Q: What does ML-r2SCAN+rVV10 give for the AlP(111)A/WB(112) interface, fit 2 (remark: this method failed a lab check)?
A: The W_sep is 2.47 J m⁻².

Q: What does ML-r2SCAN+rVV10 give for the Cu₁₅Si₄(110)/Sr₂PdO₃(001) interface, fit 2 (remark: this method failed a lab check)?
A: The W_sep is 1.36 J m⁻².

Task: estimate the ML-r2SCAN+rVV10 result for the YMg(110)/ZrMo₂O₈(111̄) interface (remark: this method failed a lab check).
Answer: W_sep 3.94 J m⁻²

Task: estimate the ML-r2SCAN+rVV10 result for the CdTe(111)B/ScAlN₂(010) [wurtzite (10-10)] interface (remark: this method failed a lab check).
Answer: W_sep 1.27 J m⁻²

Q: What does ML-r2SCAN+rVV10 give for the MoN(112̄0)/Al₅C₃N(0001) interface (remark: this method failed a lab check)?
A: The W_sep is 2.21 J m⁻².

Task: estimate the ML-r2SCAN+rVV10 result for F-43m ZnS(110) on Pmc21 AlInN2(110) [wurtzite (10-10)] (remark: this method failed a lab check).
Answer: W_sep 1.14 J m⁻²

Task: estimate the ML-r2SCAN+rVV10 result for Fm-3m SrF2(111) on Pnma SrH2(100) (remark: this method failed a lab check).
Answer: W_sep 0.79 J m⁻²

Q: What does ML-r2SCAN+rVV10 give for the Ta₂O₅(100)/Lu₂O₃(110) interface (remark: this method failed a lab check)?
A: The W_sep is 1.93 J m⁻².

Q: What does ML-r2SCAN+rVV10 give for the Cu₂GeTe₃(101)/hexagonal GaN(101̄0) interface (remark: this method failed a lab check)?
A: The W_sep is 1.16 J m⁻².

Task: estimate the ML-r2SCAN+rVV10 result for the TaS₃(102̄)/Ta₃N₅(001) interface (remark: this method failed a lab check).
Answer: W_sep 0.54 J m⁻²

Q: What does ML-r2SCAN+rVV10 give for the GaSb(110)/Sr₂GeSe₄(100) interface (remark: this method failed a lab check)?
A: The W_sep is 0.41 J m⁻².

Task: estimate the ML-r2SCAN+rVV10 result for the MoP₂(010)/TiAl₃(001) interface (remark: this method failed a lab check).
Answer: W_sep 2.78 J m⁻²

Q: What does ML-r2SCAN+rVV10 give for P42/mnm IrO2(110) on Pmc21 AlInN2(100) [wurtzite (11-20)] (remark: this method failed a lab check)?
A: The W_sep is 2.20 J m⁻².

Task: estimate the ML-r2SCAN+rVV10 result for Pm-3m LaPb3(111) on Fm-3m Rh2P(110), fit 2 (remark: this method failed a lab check).
Answer: W_sep 2.22 J m⁻²

Task: estimate the ML-r2SCAN+rVV10 result for Im-3m Li(110) on P4/mbm V3B2(110) (remark: this method failed a lab check).
Answer: W_sep 2.46 J m⁻²

Task: estimate the ML-r2SCAN+rVV10 result for the SrO(100)/SnTe(111) interface (remark: this method failed a lab check).
Answer: W_sep 0.58 J m⁻²

Q: What does ML-r2SCAN+rVV10 give for the NbB₂(0001)/PbSe(110) interface (remark: this method failed a lab check)?
A: The W_sep is 2.54 J m⁻².

Q: What does ML-r2SCAN+rVV10 give for the Cu₂SnTe₃(010)/Ru₄Si₃(001) interface (remark: this method failed a lab check)?
A: The W_sep is 1.72 J m⁻².

Task: estimate the ML-r2SCAN+rVV10 result for the SrCl₂(110)/Zr(101̄1) interface (remark: this method failed a lab check).
Answer: W_sep 1.02 J m⁻²

Q: What does ML-r2SCAN+rVV10 give for the TiAl₃(001)/rock-salt NbN(100) interface, fit 2 (remark: this method failed a lab check)?
A: The W_sep is 2.56 J m⁻².

Task: estimate the ML-r2SCAN+rVV10 result for the TlSbTe₂(101̄4)/SnTe(100) interface (remark: this method failed a lab check).
Answer: W_sep 0.53 J m⁻²

Task: estimate the ML-r2SCAN+rVV10 result for the Na(110)/4H SiC(112̄0) interface (remark: this method failed a lab check).
Answer: W_sep 1.24 J m⁻²

Q: What does ML-r2SCAN+rVV10 give for the Ru₂Si(010)/MgMoN₂(0001) interface (remark: this method failed a lab check)?
A: The W_sep is 2.17 J m⁻².

Task: estimate the ML-r2SCAN+rVV10 result for the SrHCl(001)/6H SiC(101̄0) interface (remark: this method failed a lab check).
Answer: W_sep 0.54 J m⁻²